Crystal	Space group	System	Functional	Remark	Ionization potential [eV]
(010) Ca2C3 surface	C2/m	-	ML-r²SCAN+rVV10	-	3.20
Rb2ZrO3 (rubidium zirconate)	Cmcm	(110) facet	ML-r²SCAN	-	3.45
(011) CaScMnNbO6 surface	Pc	-	ML-r²SCAN	-	3.93
BaCa6O(AsO4)4	R-3m	(11-20) surface	ML-r²SCAN	-	4.66
GaTi2SbS8	P2/m	(001) surface	ML-r²SCAN	-	6.25
(01-12) RbSc2PSe2 surface	P-3m1	-	ML-r²SCAN	-	4.15
(131) SnHg2F6 surface	Cmce	-	ML-r²SCAN	-	7.71
(010) Ag2ZnSiSe3S surface	Pc	-	ML-r²SCAN	-	5.87
(10-13) Ca3TeSe2 surface	P-3m1	-	ML-r²SCAN	-	4.68
(100) Ba2AuBrO2 surface	C2	-	ML-r²SCAN	-	4.54
MgSnS2	I-42d	(110) surface	ML-r²SCAN+rVV10	-	5.34
Y2Sc2Si4O13	P4/m	(100) surface	ML-r²SCAN	-	4.65
Ba2O(TeO4)	I4/mcm	(112) facet	ML-r²SCAN	-	4.13
(210) Sr3SnSeS3 surface	Pmn2_1	-	ML-r²SCAN	-	4.05
(110) Y3BO3N2 surface	P4/n	-	ML-r²SCAN	-	4.29
(11-1) Al2RuO5 surface	P-1	-	ML-r²SCAN	-	5.68
LiCaPO4	Cmcm	(010) surface	ML-r²SCAN	-	6.82
CoHC5O4	C2/m	(131) surface	ML-r²SCAN	-	5.44
(001) K3Tb3Ge2Rh4S16 surface	P2/c	-	ML-r²SCAN	4f levels left out	4.25
Cu2S	P43212	(102) surface	ML-r²SCAN	-	4.89
TlBaLaSi3O9	P-1	(010) surface	ML-r²SCAN	-	5.97
(10-14) Na4InIr3S8 surface	R-3m	-	ML-r²SCAN+rVV10	-	4.47
Rb3VO4	P1	(01-1) surface	ML-r²SCAN	-	4.20
(01-12) AgSc2O2N surface	P-3m1	-	ML-r²SCAN+rVV10	-	4.63
Cd2As2O7 (cadmium pyroarsenate)	P4mm	(210) facet	ML-LDA	-	7.44
TiPt2O4	Pna21	(010) surface	ML-r²SCAN+U	-	5.76
Cr3Ge2O8	P21/c	(100) surface	ML-r²SCAN	-	5.73
(0001) ThGeC6 surface	P6_3mc	-	ML-r²SCAN	-	5.31
SrLi2GeS4	I-42m	(100) surface	ML-r²SCAN+rVV10	-	6.67
(210) BaPbY2Ga2O8 surface	P4/nmm	-	ML-r²SCAN	-	4.97
GaFeCS	Pmc21	(010) surface	ML-r²SCAN	-	5.25
(001) Ca2TaWO6 surface	P2_1/m	-	ML-r²SCAN+U	-	3.41